Machine-learning estimates, not calculations

Calculations on the nearest-neighbour configuration of a vacant O site and an interstitial Li atom in wurtzite BeO (P63mc) with ML-HSE06 yield a binding energy (positive if they attract) (v_O(-1) + Li_i(+1) → v_O–Li_i(0)) of 3.12 eV. With ML-r2SCAN, we obtain for the Ga_Si–V_Si complex with charge -2 in Si (diamond-cubic) a hopping barrier for long-range diffusion of 1.12 eV. With estimated HSE06, we obtain for the In_Ga-Cl_i pair in monoclinic Ga2O3 a neutral complex dissociation energy of 0.13 eV. With ML-estimated HSE06, we obtain for the +1 state of B in interstitial configuration in HfSiO4 (zircon-type) a kinetic barrier to long-range diffusion of 1.22 eV.